All values below are estimates from a machine-learned model of what the named method would give, not calculations or measurements. Some random noise has been added.

ML-HSE06 | the Ru interstitial immediately neighbouring Sr occupying one Si site in SiGe, ordered as zinc blende (the real alloy is random) | binding energy (energy released when two neutral defects form a neutral pair) | 2.41 eV
With the ML-HSE06 functional, the pair dissociation energy (energy needed to split the neutral pair into isolated neutral defects) for the nearest-neighbour configuration of substitutional Cl and an interstitial C atom in germanium works out to about 2.3 eV.
The stepwise interstitial binding energy for the Ni interstitial bound to a vacancy with three Sn on neighbouring lattice sites in Ge (Fd-3m) (remark: all defects neutral), according to ML-HSE06, is 1.8 eV.
Evaluating the binding energy (neutral pair relative to its separate neutral parts, positive if bound) for the Sc-on-Si substitution and interstitial F side by side in Si with ML-HSE06 gives 2.25 eV.
The pairwise binding energy that ML-HSE06 assigns to a complex of H occupying one Si site and a single N atom replacing Ge at nearest-neighbour separation in SiGe, ordered as zinc blende (the real alloy is random) (remark: all defects neutral) is about 2.05 eV.
The ML-HSE06 value of the pairwise binding energy for the nearest-neighbour configuration of one Re atom in place of a host Si atom and Nb substituting for Ge in SiGe, ordered as zinc blende (the real alloy is random) (remark: all defects neutral) is about 2.3 eV.
The table lists the ML-HSE06 total binding energy (fully separated minus clustered, neutral charge states throughout) for the Sb2ZnV complex in silicon as 5.03 eV.
Applied to Ni at an interstitial site added to a vacancy with one Al on neighbouring lattice sites in germanium (remark: all defects neutral), ML-HSE06 gives the incremental interstitial binding energy as about 2.9 eV.
The entry for a single CGaV defect in silicon (remark: all defects neutral) records the ML-HSE06 total binding energy as about 2.11 eV.
ML-HSE06 predicts the neutral-state binding energy for Nb at an interstitial site directly beside Ag at a site normally held by Si in silicon to be 2.23 eV.
